Estimated by a model fitted to DFT

crystal  symmetry  system  functional  result
alpha-quartz silica  P3221  interstitial chromium atom paired with carbon substituting for oxygen  surrogate HSE06  binding energy (positive if they attract) (Fermi level at the conduction band's bottom) 0.79 eV
2H-molybdenum disulfide  P63/mmc  phosphorus substituting for sulfur paired with magnesium substituting for molybdenum  estimated HSE06  binding energy (positive if they attract) (Mg_Mo(-1) + P_S(-1) → Mg_Mo–P_S(-2)) 0.2 eV
alpha-alumina  R-3c  silicon substituting for aluminum paired with lutetium substituting for aluminum  ML-estimated HSE06  binding energy (positive if they attract) (between neutral defects) 0.49 eV
monoclinic IGZO (InGaZnO4)  P2/m  sodium substituting for indium paired with a gallium-on-oxygen antisite, compositionally ordered alloy  ML-predicted HSE06  binding energy (positive if they attract) (Ga_O(+3) + Na_In(-2) → Ga_O–Na_In(+1)) 3.17 eV
CuAu-I ordered InGaAs2  P-4m2  Be on Ga's site next to interstitial Ni, an ordered alloy  estimated HSE06  binding energy (positive if they attract) (Be_Ga(-1) + Ni_i(0) → Be_Ga–Ni_i(-1)) 0.25 eV
hexagonal La2O3  P-3m1  Cl on O's site next to P on La's site  estimated HSE06  binding energy (positive if they attract) (between neutral defects) 1.26 eV
wurtzite AlN  P63mc  Sn on Al's site next to interstitial Be  estimated HSE06  binding energy (positive if they attract) (Fermi level at the conduction band's bottom) 0.98 eV
rutile tin dioxide  P42/mnm  interstitial cobalt atom paired with selenium substituting for oxygen  estimated HSE06  binding energy (positive if they attract) (between neutral defects) 0.16 eV
monoclinic hafnium oxide  P21/c  interstitial lithium atom paired with an interstitial potassium atom  estimated HSE06  binding energy (positive if they attract) (Fermi level at mid-gap) -0.08 eV
4H-silicon carbide  P63mc  interstitial chromium atom paired with zinc substituting for carbon  ML-estimated HSE06  binding energy (positive if they attract) (Zn_C(-1) + Cr_i(+1) → Zn_C–Cr_i(0)) 2.49 eV
α-germanium  -  interstitial copper atom paired with oxygen on a lattice site  ML-predicted HSE06  binding energy (positive if they attract) (between neutral defects) 1.19 eV
rutile TiO2  P42/mnm  La on Ti's site next to a vacancy of O  ML-predicted HSE06  binding energy (positive if they attract) (La_Ti(-1) + v_O(+1) → La_Ti–v_O(0)) 0.28 eV
alpha-gallium nitride  -  tungsten substituting for gallium paired with scandium substituting for gallium  estimated HSE06  binding energy (positive if they attract) (Fermi level at the valence band's top) 0.08 eV
cubic yttrium oxide  Ia-3  silicon substituting for oxygen paired with carbon substituting for oxygen  ML-HSE06  binding energy (positive if they attract) (C_O(-1) + Si_O(-1) → C_O–Si_O(-2)) 1.7 eV
wurtzite ZnO  P63mc  Ga on Zn's site next to Sn on Zn's site  ML-predicted HSE06  binding energy (positive if they attract) (Ga_Zn(+1) + Sn_Zn(+1) + e⁻ → Ga_Zn–Sn_Zn(+1)) -0.05 eV
zinc-blende indium phosphide  F-43m  magnesium substituting for indium paired with arsenic substituting for indium  estimated HSE06  binding energy (positive if they attract) (As_In(+2) + Mg_In(-1) → As_In–Mg_In(+1)) 0.6 eV